A fitted model's guesses for known or invented materials

crystal	symmetry	method	remark	result
a-SiO₂/a-HfO₂ interface with W–Ti oxide interlayer (cation ratio 50:50)	-	ML-r2SCAN meta-GGA	a learned potential made the glass; this method failed a lab check; the HfO2 is largely crystalline	threshold shift -0.177 V
tetragonal CdIn₂Se₄	I-4, tetragonal	ML-r2SCAN+rVV10	-	mean lattice thermal conductivity with one isotope of each element at 300 K by the Boltzmann equation in r2SCAN 3.7 W/(m K)
a-Se-Ge-As (11 at.% Ge and 11 at.% As, balance Se)	-	ML-r2SCAN+D3	a learned potential made the glass	estimated gap without tail states 1.71 eV
rhombohedral La₃ScO₆	R-3, rhombohedral	ML-r2SCAN meta-GGA	-	electronic permittivity by r2SCAN 4.08